These calculated values have been blurred a little, so none is exact

Formula	Case	Functional	Thermodynamic -2/-3 level above the valence band [eV]
monoclinic HfO2	complex of calcium replacing a hafnium atom and substitutional titanium on the hafnium sublattice	approximate HSE06	4.53